Machine-learning estimates, not calculations

| formula | method | remark | work of separation W_sep [J/m^2] |
|---|---|---|---|
| W2B (211) [I4/mcm] on top of K2MgH4 (001) [I4/mmm] | ML-r2SCAN+rVV10 | this method failed a lab check: work of separation | 1.1 |
| P-3m1 PtTe2(0001) on Cmcm ZrSi(001) | ML-r2SCAN+rVV10 | - | 1.3 |
| Sn (110) [I41/amd] on top of Ag3Sn (021) [Pmmn] | ML-r2SCAN+rVV10 | - | 1.3 |
| LiTl (110) [Pm-3m] on top of CaF2 (111) [Fm-3m] | ML-r2SCAN+rVV10 | this method failed a lab check: work of separation | 0.6 |
| Y2BiO2 (103) [I4/mmm] on top of AlTi4N3 (0001) [P63/mmc] | ML-r2SCAN+rVV10 | - | 2.7 |
| HfSi (110) [Pnma] on top of La2Zr2O7 (110) [Fd-3m] | ML-r2SCAN+rVV10 | this method failed a lab check: work of separation | 1.2 |
| Ti3SiC2 (10-12) [P63/mmc] on top of HgIn (10-14) [R-3m] | ML-r2SCAN+rVV10 | - | 1.7 |
| ZrC (100) [Fm-3m] on top of CoGe (110) [C2/m] | ML-r2SCAN+rVV10 | - | 2.5 |
| interface between Rh (111) and AlF3 (10−10) (rhombohedral trifluoride structure) | ML-r2SCAN+rVV10 | this method failed a lab check: a work of adhesion's change between two substrates | 0.2 |
| WSi2 (001) [I4/mmm] on top of Na (111) [Im-3m] | ML-r2SCAN+rVV10 | - | 1.6 |
| Ta4AlC3 (0001) [P63/mmc] on top of YGe3 (010) [Cmcm] | ML-r2SCAN+rVV10 | - | 4.4 |
| Cu3VSe4 (100) [P-43m] on top of WO3 (001) [P4/nmm] | ML-r2SCAN+rVV10 | - | 0.4 |
| In (101) [I4/mmm] on top of BaCu2O2 (001) [I41/amd] | ML-r2SCAN+rVV10 | this method failed a lab check: work of separation | 1.1 |
| YbIn (110) [Pm-3m] on top of WSi2 (101) [I4/mmm] | ML-r2SCAN+rVV10 | - | 2.4 |
| Ru7B3 (0001) [P63mc] on top of Ti5Si3 (0001) [P63/mcm] | ML-r2SCAN+rVV10 | - | 5.4 |
| P63/mmc Ru(10-11) on R-3c Ga2O3(01-12) | ML-r2SCAN+rVV10 | this method failed a lab check: work of separation | 2.2 |